Pd(Ti) alloy at 600 K / ML-r2SCAN / Gibbs energy of GB segregation: -0.02 eV
Al(F) alloy at 500 K / ML-r2SCAN / Gibbs energy of GB segregation: -0.77 eV
Ta(W) alloy at 550 K / ML-r2SCAN / Gibbs energy of GB segregation: -0.14 eV
C in Mo at 850 K / ML-r2SCAN / Gibbs energy of GB segregation: -2.20 eV
Ru in Mo at 550 K / ML-r2SCAN / Gibbs energy of GB segregation: -0.96 eV
Al(O) alloy at 550 K / ML-r2SCAN / Gibbs energy of GB segregation: -0.33 eV
Mo(Be) alloy at 650 K / ML-r2SCAN / Gibbs energy of GB segregation: -1.35 eV
Co(Mg) alloy at 700 K / ML-r2SCAN / Gibbs energy of GB segregation: -0.52 eV
Al(Zr) alloy at 400 K / ML-r2SCAN / Gibbs energy of GB segregation: -0.47 eV
Co(Sn) alloy at 750 K / ML-r2SCAN / Gibbs energy of GB segregation: -0.64 eV
Ti(Sn) alloy at 550 K / ML-r2SCAN / Gibbs energy of GB segregation: -0.23 eV
Al(Mo) alloy at 400 K / ML-r2SCAN / Gibbs energy of GB segregation: -0.36 eV